amorphous Si0.58Al0.25Y0.17O1.49N0.2 / an ML model of a learned potential / mass density 3.01 g/cm³
SnIn2Te (111) [Pmma] / an ML model of the study of adsorption in HSE06+D4 (starting from r2SCAN's structures) / H adsorption energy (HSE06+D4) 0.21 eV